NdMgZnGe2 (I-4m2) was studied in ML-r²SCAN, where its stiffness matrix element C13 equals 52 GPa.
Cu2 V1 Zn4 (C2/m, monoclinic) was studied in ML-r²SCAN, where its stiffness matrix element C13 equals 75 GPa.
Zn1 Zr2 (Pnma, orthorhombic) was studied in ML-r²SCAN, where its stiffness matrix element C13 equals 68 GPa.
Within ML-r2SCAN+U, ordered Mg0.5Zn0.5Fe2S4 (R3m, rhombohedral) is found to have a stiffness matrix element C13 of 51 GPa.
As3 In5 Se3 (Pmm2, orthorhombic) was studied in ML-r²SCAN, where its stiffness matrix element C13 equals 30 GPa.
Ho2 Mn7 Rh3 S4 Se12 (I4/mmm, tetragonal) was studied in ML-r²SCAN, where its stiffness matrix element C13 equals 48 GPa.
Ba5 Co4 Fe3 N9 (I4cm, tetragonal) was studied in ML-r²SCAN, where its stiffness matrix element C13 equals 51 GPa.
Cr1 Ge2 P2 Ru1 (Pmc21, orthorhombic) was studied in ML-r²SCAN, where its stiffness matrix element C13 equals 67 GPa.
Ga1 Ru4 Zr3 (P4/mmm, tetragonal) was studied in ML-r²SCAN, where its stiffness matrix element C13 equals 125 GPa.
Ge2 La1 Pd3 (C2/m, monoclinic) was studied in ML-r²SCAN, where its stiffness matrix element C13 equals 94 GPa.
Within ML-r2SCAN+rVV10, La6 O2 P3 Te1 (C2/m, monoclinic) is found to have a stiffness matrix element C13 of 54 GPa.
Al3 Rh4 Zr1 (P-42m, tetragonal) was studied in ML-r²SCAN, where its stiffness matrix element C13 equals 162 GPa.
Within ML-r²SCAN, Nb5 O17 Sr5 (Pnnm, orthorhombic) is found to have a stiffness matrix element C13 of 80 GPa.
Within ML-r2SCAN+rVV10, O3 Sb1 Se1 Ta1 (R3c, rhombohedral) is found to have a stiffness matrix element C13 of 24 GPa.
Within ML-r²SCAN, Al3 Mg2 Rh6 Y7 (P4/mmm, tetragonal) is found to have a stiffness matrix element C13 of 69 GPa.
Fe1 Ni4 Y5 (P4/mmm, tetragonal) was studied in ML-r²SCAN, where its stiffness matrix element C13 equals 56 GPa.
Within ML-r2SCAN+U, CuHfO4 (P1) is found to have a stiffness matrix element C13 of 91 GPa.
Ba2 O8 Sn3 (P63mc, hexagonal) was studied in ML-r²SCAN, where its stiffness matrix element C13 equals 65 GPa.
Within ML-r2SCAN+U, Mg1 O3 Zn2 (Cc, monoclinic) is found to have a stiffness matrix element C13 of 106 GPa.
Within ML-r2SCAN+rVV10, Ge1 S4 Sn2 (P42212, tetragonal) is found to have a stiffness matrix element C13 of 18 GPa.
Within ML-r²SCAN, As1 Fe3 Zr2 (P63/mmc, hexagonal) is found to have a stiffness matrix element C13 of 73 GPa.
Ca1 Co4 Pd1 Si3 (I4mm, tetragonal) was studied in ML-r²SCAN, where its stiffness matrix element C13 equals 101 GPa.
Ba2CuAu4Ge3 (P-4m2) was studied in ML-r²SCAN, where its stiffness matrix element C13 equals 65 GPa.
Within ML-r2SCAN+rVV10, C10H9AgF3N3O3S (P-1, triclinic) is found to have a stiffness matrix element C13 of 14 GPa.
Within ML-r²SCAN, Ag2 Ca3 In1 (Cmmm, orthorhombic) is found to have a stiffness matrix element C13 of 33 GPa.
In1 Mg4 Pt2 Si1 (P-6m2, hexagonal) was studied in ML-r²SCAN, where its stiffness matrix element C13 equals 40 GPa.
Al3 La4 (I4/mmm, tetragonal) was studied in ML-r²SCAN, where its stiffness matrix element C13 equals 31 GPa.
C2H12ClNNa2O8Fe2 (P21/m, monoclinic) was studied in ML-r2SCAN+rVV10, where its stiffness matrix element C13 equals 22 GPa.
Co2 Cr2 Pd3 Si12 V3 Y6 (R-3m, rhombohedral) was studied in ML-r²SCAN, where its stiffness matrix element C13 equals 64 GPa.
Within ML-r²SCAN, Ag1 Co1 Zr2 (P4mm, tetragonal) is found to have a stiffness matrix element C13 of 94 GPa.
ordered CrCu3TeSe1.5S1.5 (Cmm2, orthorhombic) was studied in ML-r²SCAN, where its stiffness matrix element C13 equals 24 GPa.
Al2 Ba1 O5 Pt1 (P4/mbm, tetragonal) was studied in ML-r²SCAN, where its stiffness matrix element C13 equals 76 GPa.